{"compound": "Sn2Ga4ZnAl2P3", "space_group": "Pmc2_1, No. 26", "method": "ML-r²SCAN", "intraband plasma frequency [eV]": 3.25}
{"compound": "Ir3In5Zn2Al5", "space_group": "P4/nmm, No. 129", "method": "ML-r2SCAN+rVV10", "intraband plasma frequency [eV]": 4.33}
{"compound": "La3AuGe3", "space_group": "P-4m2", "method": "ML-r²SCAN", "intraband plasma frequency [eV]": 1.62}
{"compound": "IrCrSb", "space_group": "Pm, No. 6", "method": "ML-r²SCAN", "plasma energy ħω_p (r2SCAN) [eV]": 1.96}
{"compound": "In7Ge3", "space_group": "I-4m2, No. 119", "method": "ML-r2SCAN, from the Fermi surface", "mean plasma frequency [eV]": 5.50}
{"compound": "La4SeP3", "space_group": "Cmmm, No. 65", "method": "ML-r2SCAN+rVV10", "intraband plasma frequency [eV]": 3.41}
{"compound": "Fe9YCr2", "space_group": "R-3m, No. 166", "method": "ML-r²SCAN", "intraband plasma frequency [eV]": 2.82}
{"compound": "Dy2Ir9Si3", "space_group": "C2/c", "method": "ML-r²SCAN", "intraband plasma frequency [eV]": 2.18}
{"compound": "Sc10RuAl3", "space_group": "P63/mmc", "method": "ML-r²SCAN", "intraband plasma frequency [eV]": 1.42}
{"compound": "Ca3P", "space_group": "Pnma, No. 62", "method": "ML-r2SCAN+rVV10", "intraband plasma frequency [eV]": 1.07}
{"compound": "ScPd2Sr2", "space_group": "Fdd2, No. 43", "method": "ML-r²SCAN", "intraband plasma frequency [eV]": 2.04}
{"compound": "Au2CoIn3Zn6Sr2", "space_group": "Pmm2, No. 25", "method": "ML-r²SCAN", "intraband plasma frequency [eV]": 3.44}
{"compound": "Ru2NiLa2", "space_group": "Immm, No. 71", "method": "ML-r²SCAN", "intraband plasma frequency [eV]": 3.87}
{"compound": "GaAu8Cr", "space_group": "Amm2, No. 38", "method": "ML-r²SCAN", "intraband plasma frequency [eV]": 5.13}
{"compound": "Cr2GeB2", "space_group": "Cmmm", "method": "ML-r²SCAN", "intraband plasma frequency [eV]": 2.99}
{"compound": "W4C2AsP", "space_group": "P-6m2", "method": "ML-r²SCAN", "intraband plasma frequency [eV]": 4.78}
{"compound": "Sr2AlNi", "space_group": "P21/m", "method": "ML-r²SCAN", "intraband plasma frequency [eV]": 3.10}
{"compound": "Zn6PtNi5", "space_group": "Cmmm, No. 65", "method": "ML-r²SCAN", "intraband plasma frequency [eV]": 5.99}
{"compound": "In3TlY2", "space_group": "Cm, No. 8", "method": "ML-r²SCAN", "intraband plasma frequency [eV]": 3.42}
{"compound": "Ba2Ge2B", "space_group": "P3m1", "method": "ML-r2SCAN+rVV10", "intraband plasma frequency [eV]": 2.67}
{"compound": "TaAg4Ba", "space_group": "F-43m, No. 216", "method": "ML-r²SCAN", "intraband plasma frequency [eV]": 3.22}
{"compound": "Ru4Ir20NiMn12Sc3", "space_group": "I-4, No. 82", "method": "ML-r²SCAN", "intraband plasma frequency [eV]": 2.30}
{"compound": "RuSn6MnCaSr", "space_group": "P-3m1, No. 164", "method": "ML-r²SCAN", "intraband plasma frequency [eV]": 2.83}
{"compound": "Sn2Ag2Ba", "space_group": "C2/m, No. 12", "method": "ML-r²SCAN", "intraband plasma frequency [eV]": 4.58}
{"compound": "Sn2Mg5Sr", "space_group": "Immm, No. 71", "method": "ML-r²SCAN", "plasma energy ħω_p (r2SCAN) [eV]": 2.41}
{"compound": "W3Rh18Ru4V8Nb6", "space_group": "C222, No. 21", "method": "ML-r²SCAN", "intraband plasma frequency [eV]": 3.63}
{"compound": "AlZnAuPt", "space_group": "Pmmm, No. 47", "method": "ML-r²SCAN", "intraband plasma frequency [eV]": 7.92}
{"compound": "Sc4AsO2", "space_group": "Cccm, No. 66", "method": "ML-r²SCAN", "intraband plasma frequency [eV]": 2.22}
{"compound": "GaAcN", "space_group": "P6_3, No. 173", "method": "ML-r²SCAN", "intraband plasma frequency [eV]": 2.48}
{"compound": "V14Cr7Si7SnRu7", "space_group": "P1", "method": "ML-r²SCAN", "intraband plasma frequency [eV]": 1.86}
{"compound": "Ag2Fe5LiSrGe2", "space_group": "P4mm, No. 99", "method": "ML-r²SCAN", "intraband plasma frequency [eV]": 3.44}
{"compound": "Pd6In10Ca", "space_group": "P-3m1, No. 164", "method": "ML-r²SCAN", "plasma energy ħω_p (r2SCAN) [eV]": 5.22}